1. Cs3As (P63/mmc, No. 194): ML-HSE06 predicted lowest direct energy gap with spin–orbit effects 0.59 eV
2. Cs3K2H6 (Cm): ML-HSE06 predicted lowest direct energy gap with spin–orbit effects 2.18 eV
3. Cs3SrCa2F9 (P43): ML-HSE06 predicted lowest direct energy gap with spin–orbit effects 8.51 eV
4. Sr3Sc2O5Te (P-1, No. 2): ML-GW (G0W0 from r2SCAN) predicted lowest direct energy gap with spin–orbit effects 3.89 eV
5. Ca3S2Se (P-3m1, No. 164): ML-HSE06 predicted lowest direct energy gap with spin–orbit effects 3.91 eV
6. Li6HfO5 (I4mm): ML-r2SCAN predicted lowest direct energy gap with spin–orbit effects 5.06 eV
7. AlB3C3 (R-3c): ML-r2SCAN predicted lowest direct energy gap with spin–orbit effects 1.48 eV
8. SbInF8 (P21/m, No. 11): ML-HSE06 predicted lowest direct energy gap with spin–orbit effects 5.42 eV
9. RaIn2Cl8 (F-43m, No. 216): ML-HSE06 predicted lowest direct energy gap with spin–orbit effects 4.59 eV
10. ZnTeO4 (Cmmm, No. 65): ML-GW (G0W0 from r2SCAN) predicted lowest direct energy gap with spin–orbit effects 2.60 eV
11. ordered CsCl0.25Br0.75 (Cmmm, No. 65): ML-r2SCAN+rVV10 predicted lowest direct energy gap with spin–orbit effects 4.79 eV
12. RaSrSn2Se4 (P2/m): ML-r2SCAN+rVV10 predicted lowest direct energy gap with spin–orbit effects 1.23 eV
13. Ag2MgGeTe2Se2 (C2, No. 5): ML-r2SCAN+rVV10 predicted lowest direct energy gap with spin–orbit effects 0.49 eV
14. Rb2NpTa3O12 (R-3m): ML-r2SCAN predicted lowest direct energy gap with spin–orbit effects 0.96 eV
15. SbPSe (P1): ML-HSE06 predicted lowest direct energy gap with spin–orbit effects 1.32 eV
16. EuBr2 (C2/m, No. 12): ML-HSE06 predicted lowest direct energy gap with spin–orbit effects 2.90 eV
17. C10H10CoF (Cmcm, No. 63): ML-HSE06 predicted lowest direct energy gap with spin–orbit effects 3.79 eV
18. Na2Ga3Sb3 (Pnma): ML-r2SCAN+rVV10 predicted lowest direct energy gap with spin–orbit effects 0.49 eV
19. Li3FBr2 (Fm-3, No. 202): ML-r2SCAN+rVV10 predicted lowest direct energy gap with spin–orbit effects 5.71 eV
20. ordered Sn0.5Ge0.5Se2 (C2, No. 5): ML-r2SCAN+rVV10 predicted lowest direct energy gap with spin–orbit effects 1.46 eV
21. Sr3Re2O9 (P-1): ML-HSE06 predicted lowest direct energy gap with spin–orbit effects 1.27 eV
22. K2NaAu3F12 (R-3, No. 148): ML-HSE06 predicted lowest direct energy gap with spin–orbit effects 4.64 eV
23. SiTeS4 (Pmn21, No. 31): ML-HSE06 predicted lowest direct energy gap with spin–orbit effects 2.02 eV
24. K2TeSe2 (Cm, No. 8): ML-r2SCAN+rVV10 predicted lowest direct energy gap with spin–orbit effects 1.05 eV